Estimates for ideal, clean interfaces

Q: What does ML-r²SCAN+rVV10 give for hafnium ditelluride (0001) deposited on CaAg (001)?
A: The separation work is 1 J/m^2.

Task: estimate the ML-r²SCAN+rVV10 result for Cu3Al (100) deposited on copper germanide (100).
Answer: separation work 3.1 J/m^2

Q: What does ML-r²SCAN+rVV10 give for cobalt disilicide (111) deposited on silver molybdate (111) (remark: this method failed a lab check: work of separation)?
A: The separation work is 1.5 J/m^2.

Task: estimate the ML-r²SCAN+rVV10 result for platinum (001) on a zirconia (100) (polar orthorhombic hafnia structure) substrate (remark: this method failed a lab check: a work of adhesion's change between two substrates).
Answer: ideal work of separation (W_sep) 1.5 J/m^2

Task: estimate the ML-r²SCAN+rVV10 result for P4/mmm TiAl(001) on P4/mmm SrNb4O6(001).
Answer: separation work 2.5 J/m^2

Q: What does ML-r²SCAN+rVV10 give for Fm-3m Co2MnSi(110) on Pm-3m AuZn(111)?
A: The separation work is 2.7 J/m^2.

Task: estimate the ML-r²SCAN+rVV10 result for yttrium (0001) on a nickel monosilicide (210) (MnP type) substrate (remark: this method has passed no lab check, and failed one on pairs that react).
Answer: ideal work of separation (W_sep) 3.3 J/m^2

Task: estimate the ML-r²SCAN+rVV10 result for cobalt monogermanide (001) deposited on Cr5B3 (001).
Answer: separation work 5 J/m^2

Task: estimate the ML-r²SCAN+rVV10 result for hafnium ditelluride (0001) deposited on calcium magnesium nitride (0001) (remark: this method failed a lab check: work of separation).
Answer: separation work 0.6 J/m^2

Task: estimate the ML-r²SCAN+rVV10 result for Th2N2Te (101) deposited on silver bromide (111).
Answer: separation work 1.4 J/m^2

Task: estimate the ML-r²SCAN+rVV10 result for Pm-3m TbMg(111) on P63/mmc K3Sb(0001) (remark: this method failed a lab check: work of separation).
Answer: separation work 0.8 J/m^2

Task: estimate the ML-r²SCAN+rVV10 result for magnesium (0001) deposited on NdCd (100).
Answer: separation work 1.5 J/m^2